Estimates, from a fitted model

# ML-estimated bandgap [eV]; ML-estimated nanoindentation hardness [GPa]; ML-estimated point of fusion [K]; ML-estimated volume per atom [Å³/atom]
Li0.95V0.05MgN is 2.63, 8.1, 1500, 10.52
Sn₁.₀₃Te₀.₉₅F₀.₀₅ is 0.28, 0.61, 950, 31.4
LiLa₀.₀₀₀₁Y₀.₀₀₇₅NbO₃ is 3.90, 6.5, 1500, 10.62
C2/m Ba₆TeS₅ is 3.37, 1.90, 2100, 34.1
P63mc Ge0.5Sn0.5S is 1.29, 1.09, 900, 22.7
SrGeP₂ is 1.62, 5.8, 1400, 23.9
CuCl₀.₈F₁.₂ is 2.76, 1.86, 760, 15.39
KScV2O7 is 2.92, 4.63, 1400, 15.30
nickel chlorate (Ni(ClO₃)₂) (Pbca) is 4.61, 2.41, 570, 13.39
Mg2Cd2.7Zn0.3Se5 is 2.63, 1.33, 1400, 26.8
Cs2RbLaCl6 is 6.59, 0.61, 1100, 38.8
KGaS2 is 3.65, 1.55, 1200, 24.9
C2/m Dy₂PdI₈ is 1.73, 1.07, 840, 39.7
Y2NI3 is 2.97, 2.24, 1300, 31.0
CdTe₀.₉₅S₀.₀₅ is 1.46, 0.68, 1300, 32.9
Ba7LaPAs6S16 is 2.23, 1.97, 1200, 27.3
P2₁/c Nb₀.₉₉₅Bi₀.₀₀₅O₃ is 2.89, 7.7, 1500, 12.50
La₃BiO₃N₂ is 1.56, 5.7, 1700, 17.42
Zn₀.₆₁Mn₀.₀₉₉Sn₀.₃₅₁Fe₁.₉₄O₄ is 1.73, 8.5, 1600, 10.96
Ca₀.₇Cd₀.₃CO₃ is 5.49, 2.96, 1300, 11.75
NiS₀.₉₅Se₀.₀₅ is 0.30, 2.01, 1400, 14.07
Fm3̄m Ca₁.₂₅Sr₀.₇₅TiSiO₆ is 3.34, 12.4, 1900, 10.73
SrCa₂OsO₆ is 0.68, 8.0, 1900, 13.14
Ce₂InCuSe₅ is 1.23, 2.76, 1500, 24.5
K2SeS3 is 2.27, 0.87, 610, 28.9
In0.2Dy0.8SbSe3 is 0.95, 1.48, 1200, 26.4
CsCuZr₀.₈₅In₀.₁₅Te₃ is 0.55, 1.61, 1200, 32.1
Zr₂SiMo₄O₁₈ is 3.35, 5.9, 1500, 15.69
copper(II) iodide (CuI₂) is 1.48, 0.79, 650, 32.1
Ge₀.₉₉Sn₀.₀₁P₂S₆ is 2.70, 1.43, 730, 24.5
Ga₁.₅₅As₀.₄₅Se₀.₁₅ is 0.94, 3.17, 750, 21.0
La2MgSbO6 is 4.37, 8.2, 2100, 12.66